# Estimates from a network trained on simulations for materials that may not exist (not calculations)

## SiO2–WO3 glass (60 mol% SiO2, 40 mol% WO3)
ML-r2SCAN+rVV10 results
remark: a learned potential made the glass
ΔE_form: -2.58 eV per atom

## TiO2–HfO2–SrO–Ta2O5 glass (56.5 mol% TiO2, 23 mol% HfO2, 15.7 mol% SrO, 4.7 mol% Ta2O5)
ML-r2SCAN+rVV10 results
remark: a learned potential made the glass
ΔE_form: -3.42 eV per atom

## Cu56Ti17Nb13Si14 glass (at.%)
ML-DFT-r2SCAN results
remark: a learned potential made the glass
ΔE_form: -0.11 eV per atom

## Al2O3–SiO2–B2O3 glass (33.8 mol% Al2O3, 62.1 mol% SiO2, 4.1 mol% B2O3)
ML-r2SCAN+rVV10 results
remark: a learned potential made the glass
ΔE_form: -3.02 eV per atom

## amorphous La33Zr31Nb20Hf16 oxide
ML-r2SCAN+rVV10 results
remark: a learned potential made the glass
ΔE_form: -3.57 eV per atom

## amorphous Zn30In24Al24Sn22 oxide
ML-r2SCAN+rVV10 results
remark: a learned potential made the glass
ΔE_form: -2.06 eV per atom

## amorphous In60Al24Sn16 oxide
ML-r2SCAN+rVV10 results
remark: a learned potential made the glass
ΔE_form: -2.10 eV per atom

## amorphous Te27Sb21Se52
ML-r2SCAN+rVV10 results
remark: a learned potential made the glass
ΔE_form: -0.04 eV per atom

## Ga35Se65 glass (at.%)
ML-r2SCAN+rVV10 results
remark: a learned potential made the glass
ΔE_form: -0.51 eV per atom

## Mg0.58Ga0.42O1.04N0.12 glass
ML-r2SCAN+rVV10 results
remark: a learned potential made the glass
ΔE_form: -2.29 eV per atom

## Co24Si4Te21Se51 glass (at.%)
ML-r2SCAN+rVV10 results
remark: a learned potential made the glass
ΔE_form: -0.22 eV per atom

## Li2O–ZrO2–SiO2 glass (40.8 mol% Li2O, 29.6 mol% ZrO2, 29.6 mol% SiO2)
ML-r2SCAN+rVV10 results
remark: a learned potential made the glass
ΔE_form: -2.91 eV per atom

## amorphous Ni64Al36
ML-DFT-r2SCAN results
remark: a learned potential made the glass
ΔE_form: -0.38 eV per atom

## Fe73Mo9B18 glass (at.%)
ML-DFT-r2SCAN results
remark: a learned potential made the glass
ΔE_form: 0.09 eV per atom

## TeO2–In2O3–ZnO–SiO2 glass (41.7 mol% TeO2, 19 mol% In2O3, 29.8 mol% ZnO, 9.5 mol% SiO2)
ML-r2SCAN+rVV10 results
remark: a learned potential made the glass
ΔE_form: -1.67 eV per atom

## In2O3-SnO2-ZnO glass (molar ratio 35.1:35.1:29.7)
ML-r2SCAN+rVV10 results
remark: a learned potential made the glass
ΔE_form: -1.73 eV per atom